Throughout this document, values are a machine-learned model's estimates of what the named functional would produce, not calculations or measurements. Some random noise has been added.

Within the ML-estimated r2SCAN+rVV10 approximation, the work of separation for Fe(110) bonded to BaO-ended cubic perovskite-type BaTiO3(001) with 9.5e14 atoms/cm² of Ti in between (remark: this method failed a lab check: a work of adhesion's change between two substrates) takes the value about 1.1 J/m².
The value we adopt for the ML-estimated r2SCAN film-substrate work of separation (including relaxation, with the impurity remaining on the surface where it is more stable) of Ir(111) deposited over a sheet density of 9.5e14 F atoms per cm² on delafossite-type PtCoO2(11-20) (remark: not checked against measurements) is about 1.68 J/m².
What does ML-estimated r2SCAN give for the relaxed separation work (lower of the values for leaving the impurity on the film or on the substrate) of Rh(111) on ZrO2(-111) (baddeleyite structure) with 1.1e15 atoms/cm² of Cl between them (remark: not checked against measurements)? about 0.1 J/m2.
The entry for the La(111)/TiN(001) (rock salt structure) boundary decorated with a sheet density of 9.5e14 N atoms per cm² (remark: not checked against measurements) records the ML-estimated r2SCAN relaxed work of separation (impurity left on the energetically preferred surface) as 0.57 J/m2.
If you need the relaxed work of adhesion for the Pt(001)/Hf-ended orthorhombic perovskite-type SrHfO3(010) junction incorporating 10.5 C atoms per square nanometre (remark: not checked against measurements), ML-estimated r2SCAN gives 1.2 J/m².
For B-type pentoxide-type Nb2O5(111) covered first with 1.2e15 B atoms per square centimetre and then with TiN(001) (remark: this method failed a lab check: a work of adhesion's change between two substrates), the relaxed film-substrate work of separation at the ML-estimated r2SCAN+rVV10 level of theory is about 1.1 J/m².
Going by ML-estimated r2SCAN+rVV10, the work of separation (relaxed, with the impurity staying on whichever surface gives the lower energy) for the Sb(0001)/FeB-type TiSi(210) boundary decorated with H at an areal density of 5.5 nm^-2 (remark: this method has passed no lab check, and failed one on pairs that react) should be about 0.88 J/m2.
The ML-estimated r2SCAN functional places the interfacial work of separation for ZrO2(210) (polar orthorhombic hafnia structure) covered first with S at an areal density of 9.5 nm^-2 and then with Pd(111) (remark: not checked against measurements) at 0.12 J/m2.
According to ML-estimated r2SCAN+rVV10, the work of separation after relaxation for CrB-type TaB(101) coated with Au(001), with C at a dose of 2.5e14 cm^-2 at the boundary (remark: this method has passed no lab check, and failed one on pairs that react) equals about 2.5 J/m2.
ML-estimated r2SCAN predicts the work of adhesion (energy per area to part the interface into relaxed surfaces, leaving the impurity where the energy is lower) for the Cr(110)/rock salt-type KCl(110) boundary decorated with Ti at 0.22 monolayer coverage (remark: not checked against measurements) to be 0.7 J/m².
If you need the relaxed separation energy per unit area for the Mo(110)/ZrN(110) (rock salt structure) junction incorporating 5.6 atoms of B per square nanometre (remark: this method has passed no lab check, and failed one on pairs that react), ML-estimated r2SCAN+rVV10 gives 4.37 J/m².
Applied to the Pb(001)/TaN-ended TaN(11-21) (ε-TaN structure) stack with 8.6 atoms/nm² of N between the layers (remark: this method has passed no lab check, and failed one on pairs that react), ML-estimated r2SCAN+rVV10 gives the interfacial work of separation as about 0.84 J/m2.
ML-estimated r2SCAN predicts the work of separation (relaxed separated slabs minus the joined interface, per unit area, with the impurity on its preferred side) for Ga(010) in contact with ZrO2(110) (polar orthorhombic hafnia structure) across an interface containing 11.7 atoms of F per square nanometre (remark: not checked against measurements) to be about 1.8 J/m2.
Based on ML-estimated r2SCAN+rVV10, the relaxed separation work for Ir(111) on ZnTiO3(0001) (ilmenite structure) with O at 0.62 monolayer coverage between them (remark: this method failed a lab check: a work of adhesion's change between two substrates) is estimated at 0.71 J/m2.
For Cu(111)/MoSi-ended Mo3Si(001) (A15 structure) with 7.4 atoms/nm² of B between film and substrate (remark: this method has passed no lab check, and failed one on pairs that react), we find the ML-estimated r2SCAN+rVV10 film-substrate work of separation (including relaxation, with the impurity remaining on the surface where it is more stable) to be about 3.8 J/m2.
ML-estimated r2SCAN puts the separation energy per unit area (after relaxation, impurity kept on the side that minimizes the energy) for Ru(0001) bonded to tugarinovite-type MoO2(010) with 9.9e14 C atoms per square centimetre in between (remark: not checked against measurements) at about 1.5 J/m².
For the relaxed film-substrate work of separation for the W(110)/aluminium diboride-type ScB2(10-11) interface with S at a coverage of 1/4 ML (remark: not checked against measurements), the ML-estimated r2SCAN value is about 1.71 J/m².
Within ML-estimated r2SCAN, the impurity-modified work of separation for Tl(0001) on B-ended aluminium diboride-type TaB2(0001) with 1.2e15 atoms/cm² of Si between them (remark: not checked against measurements) comes to 0.5 J/m².
